Task: estimate the ML-r²SCAN result for La6RuCu5 (Cmmm).
Answer: plasma frequency ω_p 3.93 eV